* Zr16AsO31 (P1), interstitial Zr: ML-HSE06 (remark: further charges may be stable) transition level above valence band (+1/0) 2.03 eV
* aluminum orthotantalate (C2/m), point defect Cl_{O}: ML-HSE06 (remark: further charges may be stable) transition level above valence band (+1/0) 4.78 eV